# Surrogate-model predictions for materials that may not exist (not simulated directly)

Crystal & Space group & Method & Result \\
\hline
Cr2Mo2Te5 & P-1 & ML-r2SCAN+rVV10 & estimated band gap 0.0 eV \\
monoclinic Na2Mn3FeF15 & Cm, no. 8 & ML-r2SCAN+U & mean electron effective mass 4 electron masses \\